Crystal, Space group, Functional, Result
Al1 Cd1 Se1 Te1, "Cc, no. 9", ML-r2SCAN, phonon cutoff frequency 376 cm⁻¹
Ti5C4H, I4/m, ML-r2SCAN, Debye temperature 910 K